# Properties predicted by machine learning for known or invented materials (not first-principles results)

formula & theory & remark & electron barrier from the first layer into the second [eV] \\
\hline
sodium tantalate/AgTa0.25Nb0.75O3 heterojunction (substrate: KNb0.5Sb0.5O3(001)) & an ML model of a dielectric-dependent hybrid+SOC & this method failed a lab check & -0.88 \\